compound & space group & method & result \\
\hline
rhombohedral Y$_{18}$Zn$_{8}$Ga$_{3}$Cu$_{6}$Au$_{3}$ & R-3m, rhombohedral & ML-r2SCAN & plasma frequency ω$_{p}$ 2.34 eV \\
tetragonal intermetallic CrNi$_{5}$Cu$_{2}$ & I4/mmm, tetragonal & ML-r2SCAN & plasma frequency ω$_{p}$ 3.68 eV \\
hexagonal Dy$_{3}$Th$_{3}$TlNi$_{12}$Pt & P6$_{3}$/mmc, hexagonal & ML-r2SCAN & plasma frequency ω$_{p}$ 2.09 eV \\
monoclinic strontium calcium protactinium fluoride (Sr$_{5}$Ca$_{2}$Pa$_{3}$F$_{7}$) & Cm, monoclinic & ML-r²SCAN+rVV10 & plasma frequency ω$_{p}$ 1.36 eV \\
tetragonal intermetallic La$_{2}$CuGa$_{3}$Mg$_{4}$ & P-4m2, tetragonal & ML-r2SCAN & plasma frequency ω$_{p}$ 3.88 eV \\
Hf5Ir6Zn & Immm & ML-r2SCAN & plasma frequency ω$_{p}$ 4.37 eV \\
trigonal platinum carbide (Pt$_{3}$C) & P-3m1, trigonal & ML-r2SCAN & plasma frequency ω$_{p}$ 6.01 eV \\
rhombohedral intermetallic Sr$_{3}$Tb$_{6}$AlIr$_{12}$ & R-3m, rhombohedral & ML-r2SCAN & plasma frequency ω$_{p}$ 2.52 eV \\
tetragonal BaGaSiNiPd & I-4m2, tetragonal & ML-r2SCAN & plasma frequency ω$_{p}$ 4.67 eV \\
tetragonal intermetallic SnZn$_{4}$ & I4/mmm, tetragonal & ML-r2SCAN & intraband plasma energy at the r2SCAN level 8.61 eV \\
Sc2Hf2C3 & C2/m & ML-r2SCAN & plasma frequency ω$_{p}$ 2.88 eV \\
orthorhombic intermetallic La$_{11}$InPb$_{3}$Au$_{5}$ & Pmm2, orthorhombic & ML-r2SCAN & plasma frequency ω$_{p}$ 1.75 eV \\
hexagonal Sr$_{3}$Ca$_{4}$La$_{4}$ScTe$_{12}$ & P6$_{3}$/mmc, hexagonal & ML-r²SCAN+rVV10 & plasma frequency ω$_{p}$ 1.79 eV \\
monoclinic intermetallic LaZnIn$_{11}$ & C2/m, monoclinic & ML-r2SCAN & plasma frequency ω$_{p}$ 5.48 eV \\
orthorhombic DyAl$_{6}$Fe$_{2}$Si$_{2}$Sn$_{2}$ & Amm2, orthorhombic & ML-r2SCAN & plasma frequency ω$_{p}$ 2.55 eV \\
Ti2PdIrSb2 & R3m & ML-r2SCAN & plasma frequency ω$_{p}$ 1.75 eV \\
Mo2Zn3Ge & P4132 & ML-r2SCAN & plasma frequency ω$_{p}$ 2.53 eV \\
cubic niobium aluminum nitride (Nb$_{3}$Al$_{2}$N) & P4$_{1}$32, cubic & ML-r2SCAN & plasma frequency ω$_{p}$ 1.82 eV \\
trigonal barium praseodymium gold arsenide (BaPrAu$_{2}$As$_{4}$) & P3, trigonal & ML-r2SCAN & plasma frequency ω$_{p}$ 2.84 eV \\
orthorhombic intermetallic Zr$_{2}$MgNi$_{3}$ & Cmmm, orthorhombic & ML-r2SCAN & plasma frequency ω$_{p}$ 4.27 eV \\
monoclinic intermetallic Ti$_{4}$MnCo$_{3}$ & C2/m, monoclinic & ML-r2SCAN & plasma frequency ω$_{p}$ 3.53 eV \\
Rh3GaSi & P63/mmc & ML-r2SCAN & plasma frequency ω$_{p}$ 4.48 eV \\
hexagonal Ti$_{4}$BiBPdRu$_{8}$ & P6$_{3}$mc, hexagonal & ML-r2SCAN & plasma frequency ω$_{p}$ 2.68 eV \\
orthorhombic intermetallic SrMg$_{2}$Zn$_{3}$ & Cmcm, orthorhombic & ML-r2SCAN & plasma frequency ω$_{p}$ 4.05 eV \\